Surrogate-model predictions for real and hypothetical materials (not first-principles results):

With ML-r2SCAN+rVV10, we obtain for tetragonal SrMnGe (#129) a formation energy per atom of -0.6 eV/atom.
Calculations on a triclinic TlAc₅(OH)₆F₁₂(102̄) slab (#2) with ML-r²SCAN yield an E_vac − E_VBM of 6.7 eV.
With ML-r2SCAN with HSE06 band edges, we obtain for V₃Ge in contact with α-Ga₂O₃(0001) (remark: this method failed a lab check) an n-type SBH of 0.4 eV.
With ML-r2SCAN+rVV10, we obtain for orthorhombic Sr₄MgBi₉Pd₇ (#65) an incompressibility of 67 GPa.
Calculations on the (121) surface of BaLa8Co4 (I4/m) with ML-r²SCAN yield a work function of 2.6 eV.
With ML-HSE, we obtain for orthorhombic FeGeOC (#26) a predicted band gap of 1.3 eV.
With ML-r²SCAN, we obtain for amorphous Sn–Ge–Te–S (4 at.% Sn, 52 at.% Ge, 26 at.% Te and 18 at.% S) (remark: a learned potential made the glass) a static dielectric constant of 29.
With ML-r2SCAN+rVV10, we obtain for triclinic C₁₁H₁₆Br₂HgN₄ (#2) an effective mass of electrons of 3 m_0.
Calculations on triclinic NdTbGdAlO₆ (#2) with ML-HSE yield a static dielectric constant κ of 22.
Calculations on a neutral oxygen vacancy in trigonal CoScTeO₆ (#149) (O-rich conditions) with ML-r²SCAN yield an E_f of 3.0 eV.
Calculations on the junction between Hg₀.₃₁₂₅Cd₀.₆₈₇₅S and In₀.₄₃₇₅Al₀.₅₆₂₅As on a (001) In₀.₃₇₅Al₀.₆₂₅As substrate with ML-HSE06+SOC (remark: this method failed a lab check) yield a VBO (Hg₀.₃₁₂₅Cd₀.₆₈₇₅S relative to In₀.₄₃₇₅Al₀.₅₆₂₅As) of -0.8 eV.
With ML-r²SCAN, we obtain for rhombohedral NaCdBr₃ (#161) an ε_elec from r2SCAN of 3.5.